compound	space group	case	functional	remark	result
LiAg2PO4	P-42c	-	ML-DFT (r2SCAN)	-	electronic permittivity by r2SCAN 3.53
TaN(100) contact to GaTe monolayer	-	-	ML-r²SCAN+rVV10 with HSE06 band edges	this method failed a lab check	electron barrier 0.47 eV
Mg2GaCuAg3Sn4	P4/mmm	(113) surface	ML-DFT (r2SCAN)	-	surface energy 0.58 J/m²
Cs2H2As2O7	C2/c	-	ML-DFT (r2SCAN)	-	mean electron mass 0.53 electron masses
Ba2 O8 Pt3	R-3m, #166	-	ML-r²SCAN, quasi-harmonic to first order	-	mean linear thermal expansion at 300 K by r2SCAN 4.8 10⁻⁶/K
Mg4 O5 Zn1	Cmmm, #65	-	ML-TASK	-	predicted band gap 5.39 eV
Ca1 Ga1	Cmcm, #63	-	ML-r²SCAN, from the Fermi surface	-	mean plasma frequency 4.05 eV
Sc7 Se8(210) surface	Fm-3m, #225	-	an ML model of the study of adsorption in HSE06+D4 (starting from r²SCAN's structures)	-	adsorption energy of NH3 by HSE06+D4 -1.19 eV